Estimated by a model fitted to DFT

compound, space group, system, theory, result
NiSi, Pnma, "vacancy-mediated C diffusion, orthorhombic, on Ni's site, paired with a vacancy of Ni", ML-estimated r2SCAN, migration barrier 2.12 eV
hexagonal La2O3, -, diffusing Zr interstitials in charge state +4, ML-r2SCAN, migration barrier 1.79 eV
In2O3, Ia-3, "migration of interstitial Mo, bixbyite, charge +6", ML-r2SCAN, migration enthalpy 1.77 eV
CaF2, -, "Au(i)(-1), fluorite-type", surrogate r2SCAN, migration barrier 1.08 eV
rutile TiO2, -, interstitial F atoms in the -1 charge state, ML-estimated r2SCAN, hopping barrier for long-range diffusion 0.62 eV
Cu2O, Pn-3m, "Al on interstitial sites carrying total charge +1, cuprite", ML-predicted HSE06, migration enthalpy 0.85 eV
SiC, -, "+2 state of Mg interstitial, 3C", estimated HSE06, migration barrier 2.44 eV
ZnS, -, "Ti interstitial in the 0 charge state, zinc-blende", ML-predicted HSE06, energy barrier for diffusion (excluding formation) 1.19 eV
Si, -, "Re(Si) diffusing via V(Si) in charge state 0, diamond-cubic", ML-predicted r2SCAN, migration barrier 1.84 eV
BeO, P63mc, "As migration by the interstitial mechanism, wurtzite, charge 0", estimated HSE06, hopping barrier for long-range diffusion 1.21 eV
Ge, Fd-3m, "Sn hopping via vacancies, diamond-cubic, on Ge's site, paired with a vacancy of Ge, charge +2", estimated HSE06, rate-limiting migration barrier 1.4 eV
GaSb, F-43m, "migration of interstitial Pd, zinc-blende, charge 0", ML-HSE06, energy barrier for diffusion (excluding formation) 0.31 eV
Sc2O3, -, "mobile interstitial Sb carrying total charge +5, bixbyite", estimated HSE06, diffusion barrier 2.51 eV
ZnTe, F-43m, "diffusing Se interstitials carrying total charge 0, zinc-blende", ML-HSE06, kinetic barrier to long-range diffusion 0.72 eV
LaAlO3, R-3c, "In migration by the interstitial mechanism, rhombohedral, charge +1", ML-estimated r2SCAN, rate-limiting migration barrier 1.09 eV
garnet Y3Al5O12, -, "Fe interstitial, q = 0", ML-predicted HSE06, long-range migration barrier 0.59 eV
Pt, Fm-3m, "Ag hopping via vacancies, fcc, on Pt's site, paired with a vacancy of Pt", ML-estimated r2SCAN, migration barrier 1.46 eV
ZrSiO4, -, "0 state of interstitial Se, zircon-type", ML-r2SCAN, hopping barrier for long-range diffusion 0.36 eV
polar orthorhombic HfO2, -, N_O–V_O complex in charge state +3, ML-predicted HSE06, long-range migration barrier 1.15 eV
Al2O3, C2/m, "Bi interstitial in charge state -1, θ-phase", ML-estimated r2SCAN, diffusion barrier 0.69 eV
ZrO2, P21/c, "Pt_int^+4, monoclinic", ML-predicted r2SCAN, migration barrier 3.05 eV
quartz-type GeO2, -, C on interstitial sites carrying total charge +2, ML-estimated r2SCAN, long-range migration barrier 1.29 eV
bixbyite Y2O3, -, -2 state of diffusing S interstitials, ML-estimated HSE06, long-range migration barrier 1.6 eV
zinc-blende ZnSe, -, Pd atom at an interstitial site with charge +1, ML-predicted HSE06, rate-limiting migration barrier 0.28 eV
MgO, -, "-2 state of Sn_Mg + V_Mg complex, rock-salt", estimated HSE06, migration barrier 2.45 eV
litharge-type SnO, -, W atom at an interstitial site with charge +2, ML-r2SCAN, energy barrier for diffusion (excluding formation) 1.16 eV
TiSi2, Fddd, "Re migration by the vacancy mechanism, C54, on Si's site, paired with a vacancy of Si", estimated r2SCAN, migration energy 2.22 eV
GaP, F-43m, "migration of interstitial tantalum, zinc-blende, charge +1", ML-predicted r2SCAN, energy barrier for diffusion (excluding formation) 1.59 eV
GaN, -, "N-site I with an adjacent N vacancy in the +1 charge state, wurtzite", estimated r2SCAN, migration barrier 4.41 eV
SnO2, -, "Br_int in charge state -1, rutile", ML-estimated HSE06, kinetic barrier to long-range diffusion 0.34 eV
HfZrO4, -, "diffusing Ta interstitials in charge state +2, ordered ferroelectric", ML-predicted r2SCAN, kinetic barrier to long-range diffusion 2.27 eV
SrTiO3, -, "-1 state of N on the O site paired with a O vacancy, tetragonal", ML-predicted HSE06, migration barrier 2.35 eV